Surrogate-model predictions

MgO (Fm3̄m), Cᵢ diffusion, rock-salt, q=+2 | ML-predicted HSE06 hybrid DFT | migration barrier: 2.37 eV
SiC (P63mc), Re migration by the vacancy mechanism, 4H, on C's site, paired with a vacancy of C, charge -1 | surrogate r2SCAN meta-GGA | migration barrier: 4.05 eV
ZrO₂ (P4₂/nmc), Bᵢ diffusion, tetragonal, q=-1 | estimated r2SCAN meta-GGA | migration barrier: 1.58 eV
BeO (P6₃mc), Geᵢ diffusion, wurtzite, q=-2 | estimated HSE06 hybrid DFT | migration barrier: 1.51 eV
NiSi₂ (Fm3̄m), migration of the P_{Ni}–v_{Ni} pair, fluorite-type | ML-estimated r2SCAN meta-GGA | migration barrier: 2.7 eV
LiTaO3 (R3c), Mn migration by the interstitial mechanism, rhombohedral, charge +3 | ML-estimated HSE06 hybrid DFT | migration barrier: 1.58 eV
TaN (P6̄m2), migration of the B_{N}–v_{N} pair, WC-type | estimated r2SCAN meta-GGA | migration barrier: 4.43 eV
ZnS (F-43m), Nb migration by the interstitial mechanism, zinc-blende, charge +3 | surrogate r2SCAN meta-GGA | migration barrier: 1.33 eV
GeO₂ (P3₁21), Pdᵢ diffusion, α-quartz, q=+3 | ML-predicted HSE06 hybrid DFT | migration barrier: 0.72 eV
C (Fd3̄m), migration of the Hf_{C}–v_{C} pair, diamond-cubic, q=-2 | ML-estimated HSE06 hybrid DFT | migration barrier: 9.12 eV
ordered Hf₀.₅Zr₀.₅O₂ (Pc), Feᵢ diffusion, ordered ferroelectric, q=0 | estimated r2SCAN meta-GGA | migration barrier: 1.52 eV
HfSiO₄ (I4₁/amd), Auᵢ diffusion, zircon-type, q=+3 | ML-r2SCAN meta-GGA | migration barrier: 0.88 eV